Formula & Symmetry & Case & Functional & Result \\
\hline
Co₉Ga₈Sb₂ & P1̄ & (2̄ 1 2) facet & ML-RPBE & E_ads(Cl) from RPBE -0.8 eV \\
GeP₂ & Cc & (0 1 0) facet & ML-RPBE & ΔE_OH* (RPBE) -0.3 eV \\
SrNdAlO₄ & Cmmm & (0 1 0) facet & an ML model of the study of adsorption in HSE06+D4 (starting from r2SCAN's structures) & HSE06-D4 E_ad of S 0.2 eV \\
Y₂FeC & Immm & (0 3 1) facet & ML-DFT-r2SCAN & r²SCAN ΔE_ads(H) -1.1 eV \\
RbCuSe & P6₃/mmc & (112̄0) facet & ML-DFT-r2SCAN & H₂O adsorption energy (r2SCAN) -0.8 eV \\
Tm3Pd4Ge4 & Immm & (121) surface & ML-RPBE & E_ads(H) from RPBE -0.2 eV \\
K₁₃InAg₂BP₇ & Pmm2 & (0 0 1) facet & ML-RPBE & E_ads(H) from RPBE 0.2 eV \\
Ni₃₀OsIr₉ & I4/m & (2 1 1) facet & an ML model of the study of adsorption in HSE06+D4 (starting from r2SCAN's structures) & HSE06-D4 E_ad of F -0.8 eV \\